Estimated by a model fitted to DFT

At the surrogate r2SCAN meta-GGA level, interstitial Co (Coᵢ) diffusion in polar orthorhombic hafnium(IV) oxide (+2 charge state) shows a migration barrier of 2.71 eV.

According to estimated HSE06 hybrid DFT, Hf at the Al position neighboring Sn at the Al position in α-aluminum(III) oxide has an E_bind (neutral pair from neutral constituents, positive if bound) of 2.62 eV.

At the ML-HSE06 hybrid DFT level, Sc at the Ga position neighboring W at the Ga position in alpha-gallium mononitride shows an E_bind ((Sc_{Ga}-W_{Ga}) (q = +1) from Sc_{Ga} (q = 0) + W_{Ga} (q = +1), positive if bound) of 0.17 eV.

At the estimated HSE06 hybrid DFT level, Sn on a lattice site neighboring interstitial Fe in elemental silicon-I shows an E_bind (Fermi level at the valence band maximum, positive if bound) of 0.04 eV.

According to ML-HSE06 hybrid DFT, Re at the Mo position neighboring Ta at the Mo position in molybdenite (moly disulfide) [P6₃/mmc, No. 194] has an E_bind ((Re_{Mo}-Ta_{Mo}) (q = 0) from Re_{Mo} (q = +1) + Ta_{Mo} (q = -1), positive if bound) of 0.36 eV.

According to estimated r2SCAN meta-GGA, interstitial Na (Naᵢ) diffusion in bixbyite yttrium sesquioxide (+1 charge state) has a migration barrier of 1.33 eV.

According to ML-predicted HSE06 hybrid DFT, Cl at the C position neighboring interstitial N in 4H-carborundum has an E_bind ((Cl_{C}-Nᵢ) (q = -2) from Cl_{C} (q = -1) + Nᵢ (q = -1), positive if bound) of 1.05 eV.

According to ML-estimated HSE06 hybrid DFT, Ga at the N position neighboring Se at the N position in disilicon dinitride oxide (Si₂N₂O) [Cmc2₁, No. 36] has an E_bind ((Ga_{N}-Se_{N}) (q = -3) from Ga_{N} (q = -2) + Se_{N} (q = -1), positive if bound) of -0.38 eV.